ScHf₃W₂C₆ (P3m1, no. 156) was studied in ML-r²SCAN, where its Poisson's ratio σ equals 0.207. Within ML-r²SCAN+rVV10, AgMg₂AlS₄ (I-42m, no. 121) is found to have a Poisson's ratio σ of 0.355. Mg₃Zr₆TiAu₅ (P4/mmm, no. 123) was studied in ML-r²SCAN, where its Poisson's ratio σ equals 0.333. Within ML-r²SCAN+rVV10, Cu₂₀H₂₈S₄ (P-1, no. 2) is found to have a Poisson's ratio σ of 0.352. Y₄In₃Al (P4/mmm, no. 123) was studied in ML-r²SCAN, where its Poisson's ratio σ equals 0.312. Ba₂Li₆AsP (R-3m, no. 166) was studied in ML-r²SCAN, where its Poisson's ratio σ equals 0.235. Within ML-r²SCAN+U, BaLaBiTeO₆ (P1, no. 1) is found to have a Poisson's ratio σ of 0.315. K₃InSe₃ (C2/m, no. 12) was studied in ML-r²SCAN+rVV10, where its Poisson's ratio σ equals 0.327. Within ML-r²SCAN, TaV4Sn2W (R3m) is found to have a Poisson's ratio σ of 0.314. Within ML-r²SCAN, Al₃V₁₂In₈Co₂ (Pmmm, no. 47) is found to have a Poisson's ratio σ of 0.243. Within ML-r²SCAN, Lu2CuIn8 (P4/mmm) is found to have a Poisson's ratio σ of 0.346. Within ML-r²SCAN, BaYNi₂ (P4/mmm, no. 123) is found to have a Poisson's ratio σ of 0.303.